Compound, Space group, System, Functional, Remark, Result
AgMg₂AlTeSe₂S, R3̄m, -, ML-DFT (r2SCAN), -, shear modulus 18.8 GPa
K₃SrIn₃Sn₈Au, P2₁/m, -, ML-DFT (r2SCAN), -, ħω_p 2.23 eV
Y3Ge6N11, P4bm, interstitial H, ML-hybrid DFT (HSE06), further charges may be stable, (0/+) donor level above the valence band 3.01 eV
VO(PO₄), Ama2, -, ML-DFT (r2SCAN), -, electron effective mass m* 3.8 m0
K₅AgBi₂, R3̄m, -, ML-hybrid DFT (HSE06), -, predicted band gap E_g 0.98 eV
ThCoS₂ bilayer, -, -, ML-r2SCAN+rVV10, this method failed a lab check, ideal work of separation 0.393 J/m^2
Rb3Au3As2, R-3m, "(10-17) surface, from the bulk band edges", ML-hybrid DFT (HSE06), -, valence band maximum below the vacuum level 3.41 eV
amorphous 24.2In₂O₃-38.5SnO₂-37.3ZnO (mol%), -, -, ML-r2SCAN+rVV10, a learned potential made the glass, elastic modulus 111 GPa
GeSe, R-3m, "neutral Se vacancy, Se-rich", ML-r2SCAN+rVV10, -, E_f 2.32 eV
MnSb₂F₁₂ bilayer, -, -, ML-r2SCAN+rVV10, this method failed a lab check, ideal work of separation 0.279 J/m^2
Sc9Cu10Pt5, I4mm, -, ML-DFT (r2SCAN), -, formation energy per atom -0.63 eV/atom
TiMoSi₂, P2₁, -, ML-DFT (r2SCAN), -, formation energy per atom -0.57 eV/atom
amorphous 57.7Al₂O₃-22.5P₂O₅-19.8SiO₂ (mol%), -, -, ML-r2SCAN+rVV10, a learned potential made the glass, elastic modulus 98 GPa
La3CuGeS7, P63, Fe on Ge's site, ML-r2SCAN with HSE06 band edges, further charges may be stable, (0/+) donor level above the valence band 0.48 eV
cubic CoSi₂ (110) deposited on cubic BaSnO₃ (100), -, -, ML-r2SCAN+rVV10 with HSE06 band edges, this method failed a lab check, n-type SBH -0.31 eV
Cs₂PbPoSe, P2₁/m, -, ML-hybrid DFT (HSE06), -, predicted band gap E_g 1.25 eV